Estimates, from a fitted model

ML-estimated electron affinity E_A [electronvolts]:
Cl1 F1 = 4.10
Br3 N1 = 4.16
Zn0.8Sn1.2N2 = 4.69
Ca1 Cu2 Ge1 Se4 (P31) = 3.75
K3P0.75Sb0.25 (P63/mmc) = 1.46
NbH6C2SeBr5 = 4.12
Al1 Ba2 N4 Ta1 = 0.12
Ar0.99Tb0.01 (Fm-3m) = 0.02
Ba1 Cd2 O4 Sn1 = 2.95
C1 I3 Li1 S2 Sr2 = 2.49
Nb2 S5 (C2/c) = 4.82
Mg0.4Mn0.6O1.96 = 5.86
Br1 Cl1 = 4.26
Zn0.7Sn1.3N2 = 4.54
Ba3 Cl12 Rb3 Sc1 = 1.58
C3 K1 N3 Ni1 O3 = 2.59
Zr0.37Hf0.66Se2 = 4.96
CH5P2MnBr3 = 3.19
CH6NGeCl3 (Pm-3m) = 2.93
La3MnAlSe7 = 3.38
Br3 Ge1 H5 N2 Sn1 = 3.36
Ru0.95I0.05Se1.95 = 4.14
Zn0.4Sn1.6N2 = 4.14
CsAlSe2 = 1.52
SnH6NCl3F (Pc) = 2.90
Zn6Ag3As5 = 3.94
Ag2 Cd1 Se4 Sn1 = 4.98
Ag1 As1 I4 = 4.16
Cs0.94Rb0.06Au = 1.58
Li1 Rb2 Sb1 = 1.72
SnH5CBr3Pd2 = 3.64
Bi3 Br5 S2 = 3.98